ML-r²SCAN gives In4Cd4As4SeS3 (R3m) a dE_g/dP of 61 meV/GPa. ML-r²SCAN gives AcInSr3O6 (R-3c) a dE_g/dP of 46 meV/GPa. ML-r²SCAN predicts that Au4Tl2S3 (Pmmn) has a dE_g/dP of -76 meV/GPa. ML-r²SCAN predicts that ordered HgSe0.2S0.8 (I-4m2) has a dE_g/dP of 25 meV/GPa. ML-r²SCAN predicts that Mg2Pb3O8 (C2/m) has a dE_g/dP of 26 meV/GPa. ML-r²SCAN+rVV10 gives Al5La3S12 (Ia-3d) a dE_g/dP of -10 meV/GPa. ML-r²SCAN gives Nb2SrO6 (P-31m) a dE_g/dP of 5 meV/GPa. ML-r²SCAN+U predicts that WSr2F8 (C2/m) has a dE_g/dP of -1 meV/GPa. ML-r²SCAN predicts that ZrNaKF6 (P-3) has a dE_g/dP of 21 meV/GPa. ML-r²SCAN+rVV10 gives YSe3 (Pc) a dE_g/dP of -121 meV/GPa. ML-r²SCAN predicts that SmSbO4 (P2_1/c) (remark: 4f levels left out) has a dE_g/dP of 39 meV/GPa. ML-r²SCAN gives TiCaO3 (C2/c) a dE_g/dP of 16 meV/GPa. ML-r²SCAN+rVV10 gives SnBe2Y2S7 (P-1) a dE_g/dP of -17 meV/GPa. ML-r²SCAN+rVV10 gives Sr7H6ClNO4S (P-1) a dE_g/dP of 15 meV/GPa. ML-r²SCAN gives TcLiKF6 (P-31c) a dE_g/dP of -3 meV/GPa. ML-r²SCAN gives Bi5Gd3O12 (I-43m) a dE_g/dP of -27 meV/GPa. ML-r²SCAN+rVV10 predicts that AgKS (Cc) has a dE_g/dP of 31 meV/GPa. ML-r²SCAN+rVV10 gives C28H18Cl6O10Be2 (P-1) a dE_g/dP of -101 meV/GPa. ML-r²SCAN+rVV10 gives C12H24INbO6 (R-3) a dE_g/dP of -9 meV/GPa. ML-r²SCAN gives Mn5Rb2K3As5 (P4/nmm) a dE_g/dP of -19 meV/GPa. ML-r²SCAN gives RuGeS (Pca2_1) a dE_g/dP of 5 meV/GPa. ML-r²SCAN predicts that Au2Pt3Cu6Na6F34 (P-1) has a dE_g/dP of -8 meV/GPa. ML-r²SCAN predicts that Sr4SnTeSeS3 (Imm2) has a dE_g/dP of -67 meV/GPa. ML-r²SCAN predicts that MoBaO4 (Cmcm) has a dE_g/dP of -9 meV/GPa. ML-r²SCAN+rVV10 gives C10H11ClSr4 (P-1) a dE_g/dP of -11 meV/GPa. ML-r²SCAN gives Y2Ag2Ca3O5Te2 (I4/mmm) a dE_g/dP of 65 meV/GPa. ML-r²SCAN+U gives CrVAs2H2O10 (P-1) a dE_g/dP of -17 meV/GPa. ML-r²SCAN predicts that LaYO2Se (I4mm) has a dE_g/dP of 29 meV/GPa. ML-r²SCAN gives In2Sc2BaS7 (Pbam) a dE_g/dP of -7 meV/GPa. ML-r²SCAN gives MoWTe2Se2 (P-6m2) a dE_g/dP of 33 meV/GPa. ML-r²SCAN predicts that Y3Ga5O12 (Ia-3d) has a dE_g/dP of 39 meV/GPa. ML-r²SCAN+U predicts that Y2W2O7 (C2/m) has a dE_g/dP of -3 meV/GPa.